Estimated by a model fitted to DFT

4H-SiC in P63mc, Ag on Si's site next to Sn on Si's site
functional: ML-predicted HSE
pair binding energy ((Ag_Si-Sn_Si)′′ from Ag_Si′′ + Sn_Si^×, isolated defects minus complex): -0.05 eV

β-Ga2O3, In–Sb complex (InGa–SbGa)
functional: surrogate HSE
pair binding energy (neutral pair from neutral constituents, isolated defects minus complex): 0.03 eV

alpha-Al2O3 in R-3c, rhombohedral, In–Na complex (In_Al–Na_i)
functional: estimated HSE
pair binding energy ((In_Al-Na_i)^• from In_Al^× + Na_i^•, isolated defects minus complex): 0.09 eV

hexagonal La2O3, C–Y complex (CO–YLa)
functional: ML-HSE
remark: shallow levels aren't counted
(-1/-2) CTL above the VBM: 3.65 eV

As1 Ga1 in F-43m, cubic, Sn hopping between interstitial positions, zinc-blende, q=+1
functional: estimated r²SCAN
migration barrier: 1.01 eV

monoclinic HfO2 in P21/c, Ba on Hf's site next to interstitial Co
functional: ML-HSE
remark: shallow levels aren't counted
(+3/+1) CTL above the VBM: 0.81 eV

zinc-blende GaP in F-43m, cubic, Ga–Mn complex (Ga_i–Mn_i)
functional: surrogate HSE
remark: shallow levels aren't counted
(0/-1) CTL above the VBM: 2.16 eV

tetragonal SrTiO3 in I4/mcm, In on Sr's site next to P on O's site
functional: estimated HSE
pair binding energy ((In_Sr-P_O)^× from In_Sr^• + P_O′, isolated defects minus complex): 0.63 eV

rutile SnO2 in P42/mnm, tetragonal, Lu–Sn complex (Lu_Sn–Sn_i)
functional: ML-predicted HSE
pair binding energy ((Lu_Sn-Sn_i)^• from Lu_Sn′ + Sn_i^••, isolated defects minus complex): 1.48 eV

wurtzite GaN in P63mc, K on Ga's site next to Si on N's site
functional: ML-predicted HSE
pair binding energy ((K_Ga-Si_N)′ from K_Ga′ + Si_N^×, isolated defects minus complex): 1.62 eV

2H-WS2, Na–Zr complex (NaW–ZrW)
functional: ML-estimated HSE
remark: shallow levels aren't counted
(0/-1) CTL above the VBM: 0.13 eV

c-Si, Ag–Se complex (AgSi–SeSi)
functional: ML-estimated HSE
pair binding energy ((Ag_Si-Se_Si)^•• from Ag_Si^× + Se_Si^••, isolated defects minus complex): 1.24 eV